Mg5Ga [Amm2], (001) surface; ML-r2SCAN meta-GGA; work function 3.77 eV
In0.0625Ga0.9375As/Al0.6875Ga0.3125As0.5Sb0.5 heterojunction, coherently strained to (001)-oriented GaAs; ML-HSE06+SOC (remark: this method failed a lab check); electron barrier from the first layer into the second 0.25 eV
Cr2GeO5 [P-1, No. 2]; ML-r²SCANh; predicted band gap 3.64 eV
cubic PrH2(111) grown on cubic Ge(110); ML-r²SCAN+rVV10 (remark: this method failed a lab check); work of separation 1.91 J/m²
ZnInGaO4 (zinc indium gallium oxide) [Cmcm, No. 63], point defect H_i; ML-HSE06 hybrid DFT (remark: further charges may be stable); transition level above valence band (+1/0) 2.72 eV
SiO2/HfO2 (amorphous, oxide dipole layer with W/Ge = 75/25); ML-r2SCAN meta-GGA (remark: a learned potential made the glass; this method failed a lab check; the HfO2 is largely crystalline); threshold shift -0.193 V
amorphous Sb13Ge6Se81; ML-r2SCAN meta-GGA (remark: a learned potential made the glass); static dielectric constant 12.7
Ba2ReO3N [Cmcm]; ML-r2SCAN meta-GGA; formation energy -2.14 eV/atom
KZn2Po2 [P-1], K on Zn's site; ML-HSE06 hybrid DFT (remark: further charges may be stable); transition level above valence band (0/-1) 0.11 eV
Be2BPN4(210) [I-4, No. 82]; ML-r2SCAN meta-GGA; ionization potential 5.92 eV
amorphous As oxynitride with 20% N; an ML model of a learned potential; density 3.91 g/cm³
Sc-Rh-Pt compound Sc4RhPt5 [C2/m, No. 12]; ML-r2SCAN meta-GGA; resistivity at 300 K 20.7 μΩ cm